Crystal	Symmetry	Method	Imaginary part of the dielectric constant due to interband transitions at 5 eV
intermetallic LaAu2Ga	Cmcm	ML-r2SCAN meta-GGA	7.4
intermetallic ScPdAgAu	F-43m	ML-r2SCAN meta-GGA	7.5
Sn2TeS	R-3m	ML-r²SCAN+rVV10	3.6
YPd2Sn	Fm-3m	ML-r2SCAN meta-GGA	11
Ce10Sn6Ge6Pt3	P6mm	ML-r2SCAN meta-GGA	10
SrCuGe3	Cmcm	ML-r2SCAN meta-GGA	7.6
PdS2	P-3m1	ML-r²SCAN+rVV10	3.7
gold copper phosphide Au2CuP	P4/mmm	ML-r2SCAN meta-GGA	7.2
tantalum tungsten germanide TaWGe4	C2/m	ML-r2SCAN meta-GGA	19
intermetallic NiCoNbGa	F-43m	ML-r2SCAN meta-GGA	11
niobium rhodium phosphide NbRhP8	P-31c	ML-r2SCAN meta-GGA	16
LuNb4Fe13Ge4	I4mm	ML-r2SCAN meta-GGA	10